ML-HSE gives a Zr3Pb2O10(110) slab [Cmm2] (from the bulk band edges) an ionization potential of 8.1 eV.
ML-HSE gives a Li2HgI4(001) slab [P21/m] (from the bulk band edges) an ionization potential of 6.6 eV.
ML-HSE gives a Sc2Sn2O7(011) slab [P21/c] (from the bulk band edges) an ionization potential of 7.8 eV.
ML-HSE predicts that an Al2Te5(001) slab [C2/c] (from the bulk band edges) has an ionization potential of 5.3 eV.